Estimates from a network trained on simulations (not calculations):

| Compound | Method | Remark | Φ$_{Bn}$ [eV] |
|---|---|---|---|
| ScGa$_{2}$–GaN(0001) interface | ML-r²SCAN with HSE06 band edges | this method failed a lab check | 0.72 |
| ZrCr2 on SiGe(001) | ML-r²SCAN with HSE06 band edges | this method failed a lab check | 0.52 |
| ScRh on 3C-SiC(001) | ML-r²SCAN with HSE06 band edges | this method failed a lab check | 0.45 |
| Ca$_{2}$In–AlN(0001) interface | ML-r²SCAN with HSE06 band edges | this method failed a lab check | 2.40 |
| Ta2C on Si(111) | ML-r²SCAN with HSE06 band edges | this method failed a lab check | 0.39 |
| CaSn$_{3}$–α-Ga$_{2}$O$_{3}$(11$\bar{2}$0) interface | ML-r²SCAN with HSE06 band edges | this method failed a lab check | 0.77 |
| TiGe$_{2}$–GaN(0001) interface | ML-r²SCAN with HSE06 band edges | this method failed a lab check | 0.62 |
| V$_{3}$Pd–4H-SiC(0001) interface | ML-r²SCAN with HSE06 band edges | this method failed a lab check | 0.97 |
| YGa$_{6}$–AlGaN$_{2}$(10$\bar{1}$0) interface | ML-r²SCAN with HSE06 band edges | this method failed a lab check | 1.69 |
| TiCu$_{2}$Al–InAlP$_{2}$(110) interface | ML-r²SCAN with HSE06 band edges | this method failed a lab check | 0.88 |
| Hf$_{2}$Au–diamond(111) interface | ML-r²SCAN with HSE06 band edges | this method failed a lab check | 4.13 |
| Y$_{5}$Sn$_{3}$–InAs(100) interface | ML-r²SCAN with HSE06 band edges | this method failed a lab check | -0.60 |
| IrSn–AlP(110) interface | ML-r²SCAN with HSE06 band edges | this method failed a lab check | 0.87 |
| Zr$_{2}$Cu–6H-SiC(0001) interface | ML-r²SCAN with HSE06 band edges | this method failed a lab check | 0.95 |
| YCu$_{2}$–N-terminated diamond(110) interface | ML-r²SCAN with HSE06 band edges | this method failed a lab check | 2.59 |
| Nb$_{3}$Ir–Ge(100) interface | ML-r²SCAN with HSE06 band edges | this method failed a lab check | 0.51 |
| CrP$_{2}$–4H-SiC(0001) interface | ML-r²SCAN with HSE06 band edges | this method failed a lab check | 0.84 |
| ScPd on β-Ga2O3(100) | ML-r²SCAN with HSE06 band edges | this method failed a lab check | 0.05 |
| V2C on InP(110) | ML-r²SCAN with HSE06 band edges | this method failed a lab check | 0.27 |
| Zr$_{3}$Au–Si(100) interface, with interfacial Au | ML-r²SCAN with HSE06 band edges | this method failed a lab check | 0.28 |
| Nb$_{3}$Ga–α-Ga$_{2}$O$_{3}$(0001) interface | ML-r²SCAN with HSE06 band edges | this method failed a lab check | 0.60 |
| Hf2Cu on BeTe(001) | ML-r²SCAN with HSE06 band edges | this method failed a lab check | 1.61 |
| Zr$_{2}$Ni–InAlP$_{2}$(001) interface | ML-r²SCAN with HSE06 band edges | this method failed a lab check | 0.96 |
| YCu2 on GaN(10-10) | ML-r²SCAN with HSE06 band edges | this method failed a lab check | 1.02 |
| Zr$_{5}$Ge$_{3}$–InGaP$_{2}$(001) interface | ML-r²SCAN with HSE06 band edges | this method failed a lab check | 0.80 |
| Au3Cu on Si(001), with segregated Ca | ML-r²SCAN with HSE06 band edges | this method failed a lab check | 0.43 |
| HfRh$_{3}$–c-BN(110) interface | ML-r²SCAN with HSE06 band edges | this method failed a lab check | 2.97 |
| Ca5Ge3 on Si(111) | ML-r²SCAN with HSE06 band edges | this method failed a lab check | 0.61 |
| RhZn$_{13}$–4H-SiC(0001) interface | ML-r²SCAN with HSE06 band edges | this method failed a lab check | 1.51 |
| VP$_{4}$–ZnO(0001) interface | ML-r²SCAN with HSE06 band edges | this method failed a lab check | -0.24 |
| HfW$_{2}$–AlAs(001) interface | ML-r²SCAN with HSE06 band edges | this method failed a lab check | 0.73 |
| YCu$_{5}$–c-BN(001) interface | ML-r²SCAN with HSE06 band edges | this method failed a lab check | 3.54 |